Machine-learning estimates, not calculations

theta-aluminum(III) oxide, complex formed by substitutional beryllium on the aluminum site and substitutional scandium on the aluminum site / estimated DFT-HSE06 / association energy (positive if bound) for Be_Al⁺ + Sc_Al⁰ -> (Be_Al-Sc_Al)⁺ 0.24 eV
wurtzite gallium mononitride in P63mc, complex formed by substitutional sulfur on the nitrogen site and a nitrogen monovacancy / ML-predicted DFT-HSE06 / association energy (positive if bound) for neutral pair from neutral constituents 1.04 eV
α-quartz silicon(IV) oxide in P3221, complex formed by an oxygen monovacancy and lithium in an interstitial position / ML-DFT-HSE06 / association energy (positive if bound) for V_O⁰ + Li_i⁺ -> (V_O-Li_i)⁺ -0.11 eV
4H-carborundum in P63mc, complex formed by substitutional boron on the carbon site and nickel in an interstitial position / ML-DFT-HSE06 / association energy (positive if bound) for EF = Ev + Eg/2 0.77 eV
HfO2 in Pca21, F on O's site next to Lu on Hf's site / estimated DFT-HSE06 / association energy (positive if bound) for F_O⁺ + Lu_Hf⁰ -> (F_O-Lu_Hf)⁺ 0.24 eV